β-(In$_{0.25}$Ga$_{0.75}$)$_2$O$_3$/β-Ga$_2$O$_3$, ($\bar{2}$01) orientation, at the in-plane lattice constant of β-Al$_{0.5}$Ga$_{1.5}$O$_3$ by an ML model of a dielectric-dependent hybrid + spin-orbit coupling (remark: this method failed a lab check) -> conduction-band offset (β-Ga$_2$O$_3$ minus β-In$_{0.5}$Ga$_{1.5}$O$_3$) 0.23 eV
β-Al0.5In0.5GaO3/β-Ga2O3 on β-Al0.25Ga1.75O3(010) by an ML model of a dielectric-dependent hybrid + spin-orbit coupling (remark: this method failed a lab check) -> conduction-band offset (β-Ga$_2$O$_3$ minus β-Al$_{0.5}$In$_{0.5}$GaO$_3$) 0.14 eV